- Na3PO4 [P-421c], interstitial O: ML-r2SCAN with HSE06 band edges (remark: further charges may be stable) (+1/0) charge transition level above the VBM 0.96 eV